Calculated results with some random noise added

monoclinic hafnium oxide (space group P2_1/c), Ba_Hf-La_Hf by approximate hybrid DFT (HSE06) (remark: the host may rearrange around Ba_Hf–La_Hf(0); the host may rearrange around Ba_Hf–La_Hf(-1)) => acceptor ionization energy (0/1-) 0.71 eV